amorphous SiO2/HfO2 with an oxide layer of Ti, at 10.9×10¹⁴ cations/cm²
functional: ML-DFT-r2SCAN
remark: a learned potential made the glass; this method failed a lab check; the HfO2 is largely crystalline
shift in threshold voltage: -0.09 V

amorphous SiO2/HfO2 gate stack with 75% Te–25% Sm oxide dipole layer
functional: ML-DFT-r2SCAN
remark: a learned potential made the glass; this method failed a lab check; the HfO2 is largely crystalline
shift in threshold voltage: -0.70 V

amorphous SiO2/HfO2 with an oxide layer of 75% Al and 25% V
functional: ML-DFT-r2SCAN
remark: a learned potential made the glass; this method failed a lab check; the HfO2 is largely crystalline
shift in threshold voltage: 0.12 V

amorphous SiO2/HfO2 gate stack with 75% In–25% Ga oxide dipole layer
functional: ML-DFT-r2SCAN
remark: a learned potential made the glass; this method failed a lab check; the HfO2 is largely crystalline
shift in threshold voltage: -0.11 V